Estimates for ideal, clean interfaces

crystal & theory & remark & ideal work of separation [J/m²] \\
\hline
CuPd(110) in contact with Ta$_{2}$C(01−11) & ML-estimated r2SCAN+rVV10 & this method has passed no lab check, and failed one on pairs that react & 3.77 \\
orthorhombic NbB(010)/trigonal Ta$_{2}$C(0001) stack & ML-estimated r2SCAN+rVV10 & - & 5.09 \\
orthorhombic Ba$_{2}$PdF$_{6}$(100)/cubic Ag$_{3}$PO$_{4}$(100) stack & ML-estimated r2SCAN+rVV10 & - & 0.89 \\
half-Heusler YNiSb(100)/hexagonal BaAgP(10-10) stack & ML-estimated r2SCAN+rVV10 & - & 1.44 \\
α-Th(111)/tetragonal MoSi$_{2}$(001) stack & ML-estimated r2SCAN+rVV10 & - & 3.44 \\
P6/mmm LaCu2(10-11) on Pm-3m TmTl(100) & ML-estimated r2SCAN+rVV10 & - & 2.24 \\
hexagonal Zn(0001)/rhombohedral BaSiF$_{6}$(11-20) stack & ML-estimated r2SCAN+rVV10 & this method failed a lab check: work of separation & 0.26 \\
tetragonal CoSn$_{2}$(100)/cubic LaMg$_{2}$(111) stack & ML-estimated r2SCAN+rVV10 & - & 2.47 \\